Estimates for ideal, clean interfaces

We ran ML-r2SCAN+rVV10 on Pnma IrGe(001) on Fm-3m LiCl(100) (remark: this method failed a lab check: work of separation) and found that its interfacial work of separation is 0.37 J m-2.
When the cubic LaCd(110)/orthorhombic SrZnO2(100) interface is calculated with ML-r2SCAN+rVV10 (remark: this method failed a lab check: work of separation), the interfacial work of separation is 1.72 J m-2.